Na$_4$Sc$_3$BiS$_8$ (R$\bar{3}$m)
functional: ML-r2SCAN+rVV10
effective mass of a hole (m*$_h$): 0.82 mₑ

HfCrSb4 (Cm)
functional: ML-HSEsol
estimated bandgap: 0.00 eV

Ti3Pt on amorphous HfO2 with 4.5 O/nm² between them
functional: ML-DFT-r2SCAN
remark: a learned potential made the glass
unrelaxed W$_{sep}$: 3.96 J m⁻²

Sn$_3$(PO$_4$)F$_3$ (R3), neutral F vacancy defect (VF), F-rich
functional: ML-DFT-r2SCAN
E$_f$: 4.99 eV

Ba$_2$BiMgS$_5$ (Cmc2$_1$)
functional: ML-DFT-HSE06
estimated bandgap: 0.00 eV

AgRuO(PO$_4$) (C2/c)
functional: ML-r2SCAN+rVV10
static dielectric constant: 21.2

Li$_3$TaO$_4$ (lithium orthotantalate) (C2/c), Ta-on-Li antisite defect (TaLi)
functional: ML-r2SCAN with HSE06 band edges
remark: further charges may be stable
(+1/0) defect level above the top of the valence band: 4.76 eV

Ba$_2$InO$_3$I (P4/nmm)
functional: ML-DFT-r2SCAN
static dielectric constant: 17.6

Ta (110)–CaWO$_4$ (112) interface
functional: ML-r2SCAN+rVV10
remark: this method failed a lab check
ideal work of separation: 1.63 J m⁻²

LiInW$_2$O$_8$ (lithium indium tungstate) (P2/c)
functional: ML-DFT-HSE06
estimated bandgap: 4.82 eV

ScGa7N8 (Cm), interstitial H
functional: an ML model of the study of a defect (r2SCAN, against HSE06's band edges)
remark: further charges may be stable
defect formation energy at mid-gap under the most favorable growth conditions: 1.11 eV

Y6Mg4NiGe3Ir4 (F-43m)
functional: ML-r2SCAN, quasi-harmonic to first order
average linear CTE at 300 K (r2SCAN): 11.8 10⁻⁶/K

InGaAs (In content 56.25%)/GaAs heterojunction on InP(001)
functional: ML-HSE06 with spin–orbit coupling
remark: this method failed a lab check
conduction band offset ΔE$_c$ (positive if lower in the first layer): 0.24 eV

ordered SrTe$_{0.5}$Se$_{0.5}$ (R$\bar{3}$m)
functional: ML-r2SCAN+rVV10
m$_e$*: 0.38 mₑ

In$_{0.4375}$Ga$_{0.5625}$As$_{0.75}$P$_{0.25}$/AlAsP (P content 12.5%) heterojunction on GaAs(001)
functional: ML-HSE06 with spin–orbit coupling
remark: this method failed a lab check
conduction band offset ΔE$_c$ (positive if lower in the first layer): 0.26 eV

Cd$_{0.25}$Mg$_{0.75}$S$_{0.4375}$Se$_{0.5625}$/In$_{0.5}$Al$_{0.125}$Ga$_{0.375}$As$_{0.8125}$Sb$_{0.1875}$ heterojunction on In$_{0.82}$Al$_{0.18}$As(001)
functional: ML-HSE06 with spin–orbit coupling
remark: this method failed a lab check
conduction band offset ΔE$_c$ (positive if lower in the first layer): -0.65 eV

RbSbS2 (C2/c)
functional: ML-HSE06, on the structure from r2SCAN+rVV10
ε$_∞$ (HSE06): 4.82

amorphous Se-Ge-S (30 at.% Ge and 27 at.% S, balance Se)
functional: ML-r2SCAN+D3
remark: a learned potential made the glass
estimated band gap excluding tail states: 1.93 eV

hcp Os (0001)/cubic MgTe$_2$ (110) interface
functional: ML-r2SCAN+rVV10 with HSE06 band edges
remark: this method failed a lab check
Φ$_{Bn}$: 0.82 eV

Cu$_2$CdGeSe$_2$S$_2$ (C2), substitutional In on the Cd site (InCd)
functional: ML-DFT-HSE06
remark: further charges may be stable
(+1/0) defect level above the top of the valence band: 1.21 eV

amorphous N-Fe-Si (25 at.% Fe and 16 at.% Si, balance N)
functional: ML-DFT-r2SCAN
remark: a learned potential made the glass
material density: 4.38 g cm⁻³

tetragonal SnO$_2$ (110)/pyrochlore Ca$_2$Ta$_2$O$_7$ (110) interface
functional: ML-r2SCAN+rVV10 with HSE06 band edges
valence band offset ΔE$_v$ (positive if lower in the substrate): -2.17 eV

cubic LiBr (100)/trigonal SrMg$_2$Bi$_2$ (0001) interface
functional: ML-r2SCAN+rVV10
remark: this method failed a lab check
ideal work of separation: 0.39 J m⁻²

a-Nb$_{0.9}$Al$_{0.1}$O$_{2.4}$ on Si
functional: ML-r2SCAN with hybrid band edges
remark: a learned potential made the glass; this method failed a lab check
conduction band offset ΔE$_c$ (positive if lower in the semiconductor): 0.19 eV

amorphous S-Se (43 at.% Se, balance S)
functional: ML-r2SCAN+rVV10
remark: a learned potential made the glass
E$_{form}$: 0.09 eV per atom

BaIr$_4$Sn$_6$ (I$\bar{4}$2m)
functional: ML-DFT-r2SCAN
formation energy: -0.42 eV per atom

K$_2$PoO$_2$ (Cmme), K-on-Po antisite defect (KPo)
functional: ML-r2SCAN with HSE06 band edges
remark: further charges may be stable
(0/-1) defect level above the top of the valence band: 1.08 eV

NaMg(SeO$_4$)F·2H$_2$O (P2$_1$/m)
functional: ML-DFT-r2SCAN
electronic contribution to the dielectric constant: 2.35

amorphous Fe-H (37 at.% H, balance Fe, ρ = 2.653 g/cm³)
functional: ML-r2SCAN+rVV10
remark: a learned potential made the glass
E$_{form}$: 0.30 eV per atom

Sc$_4$RuAl$_3$ (Im$\bar{3}$m), single Al ↔ Sc site swap, charge: 0
functional: ML-DFT-r2SCAN
swap energy ΔE$_{swap}$ for two nearby atoms: 1.17 eV

ordered Mg$_{0.75}$Zn$_{0.25}$O (P$\bar{4}$3m), substitutional P on the O site (PO)
functional: ML-DFT-HSE06
remark: further charges may be stable
(+1/0) defect level above the top of the valence band: 1.97 eV

Sb (0001)–C-terminated WC (0001) interface
functional: ML-r2SCAN+rVV10
remark: this method failed a lab check
ideal work of separation: 1.75 J m⁻²